compound	functional	remark	gravimetric density [g/cm3]
amorphous Al69Mg18Sc13 oxynitride with 50% N	ML-r²SCAN+rVV10	a learned potential made the glass	3.10
amorphous B58Ni42 oxynitride with 26% N	ML-r²SCAN+rVV10	a learned potential made the glass	3.20
amorphous Al60Si40 oxynitride with 7% N	ML-r²SCAN+rVV10	a learned potential made the glass	2.82
a-Ge₀.₅₇Te₀.₀₇Se₀.₃₆	ML-r²SCAN+rVV10	a learned potential made the glass	4.97